Estimates, from a fitted model

# ML-estimated bandgap [eV]; ML-estimated bulk modulus [gigapascals]; ML-estimated heat of formation [eV/at.]; ML-estimated high-frequency dielectric constant
Mg₀.₂₉Sn₀.₇₁Se: 0.9 44.6 -0.69 16.8
Cu₀.₉Fe₀.₁O: 1.6 146 -0.86 7.5
Sr₂ZnAs₀.₅N₁.₅: 1.3 64 -0.76 6.5
RbCr₀.₈₈Sn₁.₁₂S₄: 1.4 28.9 -0.90 5.6
CdAl1.85In0.15Se4: 2.9 42.3 -0.96 5.6
Cd₃AsSe₄I: 2.1 29.4 -0.49 6.9
Ba₂GdIn₀.₉₈Lu₀.₀₂Se₅: 2.2 42.9 -1.84 6.1
CrGe(ReO4)2: 1.0 227 -1.84 6.8
(PH₄)₂CuCl₂Br₂: 2.8 14.4 -0.42 3.31
ScAlHg₂S₅: 2.3 52 -1.08 6.5
Cu(CN)2: 3.9 26.7 0.38 3.26
Ta₀.₁Nb₁.₉O₅: 3.4 141 -2.83 4.81
La₀.₂₃Ti₁.₇₇N₀.₆₆O₂.₂₈: 0.36 193 -2.92 8.4
H₁.₉F₀.₁: 12.8 1.65 -0.05 1.80
Ca₀.₈Sr₀.₂Te: 3.5 40.3 -1.90 5.8
SrLuKTe₃: 2.4 27.9 -1.63 5.9
Ag₆ClNS₅: 1.6 47.4 -0.09 6.3
Ti₂.₂₅Zr₀.₇₅O₅: 0.70 177 -3.32 5.7
K₃Sm(PS₄)₂: 3.0 20.6 -1.26 4.17
Ga4SnO7: 4.0 81 -2.08 3.50
GaBi₃O₆: 2.9 76 -1.44 5.5
OGe₄: 1.0 46.9 -0.41 11.9
Li0.2Cu1.8SnZnS4 [I-4]: 1.5 69 -0.63 7.2
Sr₂ScSb₀.₂As₀.₈O₆: 4.0 162 -3.03 3.83